# ML estimates for materials that may not exist (not simulated directly)

At the ML-r2SCAN level, ZrTaTc2 (space group Fm-3m, #225) shows an estimated band gap of 0.00 eV.

At the ML-r2SCAN level, TaRuScGe (space group I-4m2) shows an estimated band gap of 0.00 eV.

According to ML-r2SCAN, Eu8Si20Pt9Au3 (space group C2/m, #12) has an estimated band gap of 0.00 eV.

According to ML-r2SCAN+rVV10, Sr3Si2Pb5Se4S8 (space group P-1) has an estimated band gap of 2.02 eV.